Provenance: each value below was estimated by a machine-learned model emulating the named method, and none was calculated or measured. Some random noise has been added.

The segregation energy per dopant atom that estimated DFT (r2SCAN) assigns to one C atom in an interstitial position sitting between the a-SrO film and the SiGe(001) surface (remark: an idealized interface; a learned potential made the glass) is 0.0 eV.
Estimated DFT (r2SCAN) | the Be_Si substitutional defect at the SiGe(001) face beneath a layer of Tm (hcp) (remark: an idealized interface) | energy of segregation (dopant at the optimal interface site minus dopant in the semiconductor) | -0.9 eV
Checked the estimated DFT (r2SCAN) interfacial segregation energy for the C_i defect at the interface between CuTe (relaxed from COD 1526237) and Si(001) (remark: an idealized interface) and got about -1.1 eV.
The estimated DFT (r2SCAN) data give the segregation energy (energy change on moving the dopant from inside the semiconductor to its most stable interface site) for a single Cu interstitial at the YPd3/Ge(001) interface (remark: an idealized interface) as -0.75 eV.
